Properties predicted by machine learning for real and hypothetical materials (not simulated directly)

Calculations on Ag_i in monoclinic Ag2S3 (Cc) (in the growth that favours it most) with ML-r2SCAN+rVV10 with HSE06 band edges (remark: further charges may be stable) yield a formation energy with the Fermi level at midgap of 0.8 eV.

With ML-r2SCAN+rVV10, we obtain for amorphous Si57Y32Mo11 oxynitride with 42% N (remark: a learned potential made the glass) an energy of formation ΔEf of -2.4 eV/atom.

With ML-DFT-r2SCAN, we obtain for rhombohedral Cs2TaTh3O12 (R-3m) a formation enthalpy of -3.0 eV/atom.

Calculations on Cs_i in monoclinic CsAlSeS (Cc) (in the growth that favours it most) with ML-r2SCAN with HSE06 band edges (remark: further charges may be stable) yield a formation energy with the Fermi level at midgap of 1.5 eV.